Predictions of a model fitted to DFT for possibly hypothetical materials.

[ML-r2SCAN+D3] non-crystalline Ge46Se25S29 (at.%) (remark: a learned potential made the glass): estimated energy gap excluding band tails = 1.70 eV
[ML-r2SCAN+D3] amorphous Sb18Ga12Te70 (remark: a learned potential made the glass): estimated energy gap excluding band tails = 0.95 eV
[ML-HSE] non-crystalline Al0.53La0.47O1.245N0.17 (remark: a learned potential made the glass): estimated band gap including tail states = 4.19 eV
[ML-HSE] amorphous Si46La38Al16 oxide (remark: a learned potential made the glass): estimated band gap including tail states = 5.71 eV
[ML-r2SCAN+D3] non-crystalline Ge6As27Te57Se10 (at.%) (remark: a learned potential made the glass): estimated energy gap excluding band tails = 1.06 eV
[ML-HSE] non-crystalline Te66S34 (at.%) (remark: a learned potential made the glass): estimated energy gap excluding band tails = 1.29 eV
[ML-r2SCAN+D3] non-crystalline Ge23As26Se51 (at.%) (remark: a learned potential made the glass): estimated energy gap excluding band tails = 1.57 eV
[ML-HSE] amorphous La62As38 oxynitride with 16% N (remark: a learned potential made the glass): estimated band gap including tail states = 4.08 eV
[ML-r2SCAN+D3] non-crystalline Sb24Te12S64 (at.%) (remark: a learned potential made the glass): estimated energy gap excluding band tails = 1.20 eV
[ML-r²SCAN] non-crystalline Ti0.39Si0.34Sc0.23Y0.04O1.499N0.244 (remark: a learned potential made the glass): estimated band gap including tail states = 2.53 eV
[ML-HSE] non-crystalline Si0.97Ti0.03O1.556N0.296 (remark: a learned potential made the glass): estimated band gap including tail states = 3.89 eV
[ML-HSE] non-crystalline Al0.49Si0.3La0.21O0.931N0.479 (remark: a learned potential made the glass): estimated band gap including tail states = 4.10 eV